SrCa2GeS4 (P2_1/c) / ML-DFT (r2SCAN) / electron effective mass m* 0.55 m0
K2B3O4N (R3) / ML-DFT (r2SCAN) / predicted band gap 4.95 eV
GaIr3O6 (R3) / ML-r²SCAN+U / predicted band gap 1.51 eV
K2LaIO6 (Fm-3m) / ML-hybrid DFT (HSE06) / predicted band gap 4.59 eV
glassy Li22Ge17Al11O27N23 / ML-r²SCAN with HSE06's shift (remark: a learned potential made the glass; this method failed a lab check) / predicted optical gap E_opt from Tauc extrapolation 3.88 eV
CaMgCoH6 (P4/nmm), (001) slab / ML-DFT (r2SCAN) / work function 2.58 eV
amorphous Zr63Ti14Cu23 / ML-DFT (r2SCAN) (remark: a learned potential made the glass; the modulus is about 15% above a fully relaxed glass's) / tensile modulus 70 GPa
Ni9AlSn2 (P4/mmm), (001) slab / ML-DFT (r2SCAN) / work function 4.48 eV